The following values are all machine-learning estimates of the named functional's results, rather than calculations or measurements. Some random noise has been added.

[ML-predicted HSE06] The trapping energy (energy released when the neutral cluster binds one more neutral interstitial) for one Ta atom in an interstitial position added to a monovacancy with one Sb substituted in its first shell in germanium is 2.5 eV.
The ML-predicted HSE06 interstitial trapping energy for the Pt_i defect bound to a vacancy whose nearest neighbours include four Te in Ge (Fd-3m) (remark: all defects neutral) is about 0.68 eV.
At the ML-predicted r2SCAN+rVV10 level, the work of separation (relaxed separated slabs minus the joined interface, per unit area, with the impurity on its preferred side) for the NiAl(110)/Al-ended Ti2AlC(0001) (211 MAX structure) junction incorporating 3.4e14 atoms/cm² of C (remark: this method has passed no lab check, and failed one on pairs that react) is 2.58 J/m².
For a substitutional Ga atom located at the Si(110)/Ag boundary (remark: an idealized interface), ML-predicted r2SCAN gives the interfacial dopant segregation energy as about -0.56 eV.
The ML-predicted HSE06 functional places the neutral-pair binding energy (positive when the pair is more stable than its separate neutral parts) for a complex of the Ga vacancy and Au substituting for In at nearest-neighbour separation in InGaAs2 (P-4m2) at about 0.60 eV.
The ML-predicted HSE06 value of the complex binding energy (sum of the two neutral formation energies minus that of the neutral pair) for a complex of a substitutional Cr atom and substitutional Ga on the Ge site at nearest-neighbour separation in germanium is -0.2 eV.
Property: energy of segregation (dopant at the optimal interface site minus dopant in the semiconductor); system: Mg on the Si sublattice at the SiGe(001) face beneath a layer of amorphous La0.6Sc0.4O1.5 (remark: an idealized interface; a learned potential made the glass); ML-predicted r2SCAN value: -0.7 eV.
For an overlayer of Pt(001) on GaPO4(01-12) (berlinite structure) with an amount of O equivalent to 0.88 ML at the buried interface (remark: this method failed a lab check: a work of adhesion's change between two substrates), the work of separation (relaxed separated slabs minus the joined interface, per unit area, with the impurity on its preferred side) expected from ML-predicted r2SCAN+rVV10 is 0.5 J/m².
